Task: estimate the ML-r²SCAN+U result for MoNiO4 (Cmcm).
Answer: effective mass of electrons 5.7 mₑ

Q: What does ML-r²SCAN give for Be8PdS16Zn7 (P1)?
A: The effective mass of electrons is 5.1 mₑ.

Task: estimate the ML-r²SCAN+U result for FeMnO6Sr3 (P3m1).
Answer: effective mass of electrons 4.6 mₑ

Task: estimate the ML-r²SCAN result for BiO8RbSr3 (P-1).
Answer: effective mass of electrons 0.97 mₑ

Q: What does ML-r²SCAN+rVV10 give for In2Na2STe3 (C2)?
A: The effective mass of electrons is 0.234 mₑ.

Q: What does ML-r²SCAN give for CaF8Li2Pb (I-4)?
A: The effective mass of electrons is 1.24 mₑ.

Task: estimate the ML-r²SCAN+rVV10 result for As6Ge6MgNa (Pnma).
Answer: effective mass of electrons 0.43 mₑ

Task: estimate the ML-r²SCAN result for NaPa3Si3Ag2O15 (P-6m2).
Answer: effective mass of electrons 22.3 mₑ

Q: What does ML-r²SCAN+rVV10 give for PRhS4 (C2/m)?
A: The effective mass of electrons is 0.72 mₑ.

Task: estimate the ML-r²SCAN+rVV10 result for CaSe4Sr3 (P-1).
Answer: effective mass of electrons 0.41 mₑ

Q: What does ML-r²SCAN+rVV10 give for Ag2NbRbS4 (Ama2)?
A: The effective mass of electrons is 2.74 mₑ.

Task: estimate the ML-r²SCAN+U result for Zr2Sc6Nb3V5O26 (I4/m).
Answer: effective mass of electrons 3.5 mₑ

Task: estimate the ML-r²SCAN+rVV10 result for F4H2N10O2S (P-1).
Answer: effective mass of electrons 9.6 mₑ

Task: estimate the ML-r²SCAN result for CaMnO2 (Cmc21).
Answer: effective mass of electrons 0.45 mₑ

Task: estimate the ML-r²SCAN result for B3Co3O21Sr2W4 (Pbca).
Answer: effective mass of electrons 11.8 mₑ

Q: What does ML-r²SCAN+rVV10 give for (NH4)2SbO3F·H2O (P21/c)?
A: The effective mass of electrons is 0.56 mₑ.

Task: estimate the ML-r²SCAN result for As7NbO40PTa7 (C2).
Answer: effective mass of electrons 3.2 mₑ

Q: What does ML-r²SCAN+U give for Ba2F10Sn3 (C2/m)?
A: The effective mass of electrons is 1.12 mₑ.

Task: estimate the ML-r²SCAN+rVV10, without spin-orbit coupling, over all directions result for Ca15Co2Ge3P10 (P63/mmc).
Answer: effective mass of electrons 1.55 mₑ

Q: What does ML-r²SCAN+rVV10 give for Nd(SrO3)3·6H2O (P-1)?
A: The effective mass of electrons is 12.4 mₑ.

Q: What does ML-r²SCAN give for NaO4PZn (P21/m)?
A: The effective mass of electrons is 0.51 mₑ.

Q: What does ML-r²SCAN+U+rVV10 give for Fr3Fe7CuCl25 (P1)?
A: The effective mass of electrons is 29 mₑ.

Task: estimate the ML-r²SCAN+rVV10 result for Ag2CeCl14Li3U (Pbca).
Answer: effective mass of electrons 26.3 mₑ

Task: estimate the ML-r²SCAN+U+rVV10 result for Br6F2Fe2Ni (P-3).
Answer: effective mass of electrons 11.7 mₑ

Task: estimate the ML-r²SCAN result for RbSiHSe3 (C2/m).
Answer: effective mass of electrons 0.52 mₑ

Task: estimate the ML-HSE06 with spin-orbit coupling where it matters, over all directions result for BeN2Ti (Ibam).
Answer: effective mass of electrons 0.59 mₑ

Task: estimate the ML-r²SCAN+rVV10 result for Pb2SnGeTe4 (Pm).
Answer: effective mass of electrons 0.239 mₑ

Q: What does ML-r²SCAN+rVV10 give for BeSb2Sr2 (Cmc21)?
A: The effective mass of electrons is 0.39 mₑ.

Q: What does ML-r²SCAN+rVV10 give for As2Se11Si2Th2 (P-42c)?
A: The effective mass of electrons is 1.33 mₑ.

Task: estimate the ML-r²SCAN+U result for F12MnV2 (R-3).
Answer: effective mass of electrons 16.6 mₑ

Task: estimate the ML-r²SCAN+rVV10 result for La2Te3 (P-1).
Answer: effective mass of electrons 0.70 mₑ

Q: What does ML-r²SCAN give for HfMgCdF8 (P-31m)?
A: The effective mass of electrons is 0.61 mₑ.